Rough figures, taken from calculations and perturbed at random

Task: estimate the approximate HSE06 result for the B(Si)–V(C) complex in 3C-carborundum (F-43m, No. 216).
Answer: pairing energy for n-type limit, E_F = E_c (energy cost of separating the pair) 1.49 eV

Q: What does approximate HSE06 give for W on Hf's site next to Zr on Hf's site in monoclinic HfO2 (P21/c)?
A: The pairing energy for neutral defects (energy cost of separating the pair) is -0.05 eV.

Task: estimate the approximate HSE06 result for the Ga(Hf)–Ta(Hf) complex in ordered Hf0.5Zr0.5O2 (Pc, No. 7) (an ordered alloy) (remark: some electrons of Ga_Hf–Ta_Hf(-5) may be the host's own; Ga_Hf–Ta_Hf(-5) may not be converged; the host may rearrange around Ga_Hf–Ta_Hf(-5); some electrons of Ta_Hf(-3) may be the host's own).
Answer: pairing energy for (Ga(Hf)-Ta(Hf))[5-] from Ga(Hf)[2-] + Ta(Hf)[3-] (energy cost of separating the pair) -0.08 eV

Q: What does approximate HSE06 give for the B(Mg)–V(Mg) complex in magnesia?
A: The pairing energy for p-type limit, E_F = E_v (energy cost of separating the pair) is 0.76 eV.

Task: estimate the approximate HSE06 result for the Al(Sc)–V(Sc) complex in cubic scandium(III) oxide (Ia-3, No. 206).
Answer: pairing energy for (Al(Sc)-V(Sc))[3-] from Al(Sc)[0] + V(Sc)[3-] (energy cost of separating the pair) 0.07 eV

Task: estimate the approximate HSE06 result for the N(O)–Ga(i) complex in β-gallia.
Answer: pairing energy for E_F = E_v + E_g/2 (energy cost of separating the pair) 1.59 eV

Task: estimate the approximate HSE06 result for the V(In)–F(i) complex in bixbyite indium sesquioxide (remark: v_In–F_i(0) can rearrange into a lower defect; the host may rearrange around v_In–F_i(0); v_In–F_i can rearrange into a lower defect; F_i can rearrange into a lower defect).
Answer: pairing energy for neutral defects (energy cost of separating the pair) 0.99 eV

Q: What does approximate HSE06 give for the Cl(O)–Si(Zr) complex in monoclinic zirconium oxide (P21/c, No. 14) (remark: the host may rearrange around Cl_O–Si_Zr(+3))?
A: The pairing energy for (Cl(O)-Si(Zr))[3+] from Cl(O)[2+] + Si(Zr)[+] (energy cost of separating the pair) is 1.05 eV.

Q: What does approximate HSE06 give for the In(Ga)–V(Ga) complex in gallium(III) nitride (remark: In_Ga–v_Ga can rearrange into a lower defect)?
A: The pairing energy for (In(Ga)-V(Ga))[-] from In(Ga)[0] + V(Ga)[-] (energy cost of separating the pair) is 0.04 eV.

Q: What does approximate HSE06 give for the P(Ge)–P(Si) complex in zinc-blende Si0.5Ge0.5 (an ordered alloy) (remark: P_Ge–P_Si can rearrange into a lower defect; P_Si(+1) can rearrange into a lower defect)?
A: The pairing energy for E_F = E_v + E_g/2 (energy cost of separating the pair) is -0.87 eV.

Q: What does approximate HSE06 give for the Mg(Ti)–Nb(Ti) complex in anatase (titania)?
A: The pairing energy for E_F = E_v + E_g/2 (energy cost of separating the pair) is 0.06 eV.

Q: What does approximate HSE06 give for the Cl(Se)–Mo(W) complex in 2H-tungsten(IV) selenide (P63/mmc, No. 194)?
A: The pairing energy for (Cl(Se)-Mo(W))[+] from Cl(Se)[+] + Mo(W)[0] (energy cost of separating the pair) is -0.25 eV.

Task: estimate the approximate HSE06 result for Li on Zn's site next to S on O's site in wurtzite ZnO (P63mc) (remark: Li_Zn–S_O(+3) has rearranged away from the named sites; Li_Zn–S_O(+3) may not be converged; a level of Li_Zn(0) may be missing; Li_Zn probably holds its hole too weakly here; the host may rearrange around S_O(+2)).
Answer: pairing energy for (Li(Zn)-S(O))[3+] from Li(Zn)[0] + S(O)[2+] + h⁺ (energy cost of separating the pair) 2.83 eV

Task: estimate the approximate HSE06 result for O on P's site next to a vacancy of P in zinc-blende InP (F-43m) (remark: the host may rearrange around O_P–v_P(+2)).
Answer: pairing energy for E_F = E_v + E_g/2 (energy cost of separating the pair) 0.21 eV

Q: What does approximate HSE06 give for the C(S)–Cl(S) complex in 2H-molybdenum(IV) sulfide (P63/mmc, No. 194)?
A: The pairing energy for neutral defects (energy cost of separating the pair) is 1.24 eV.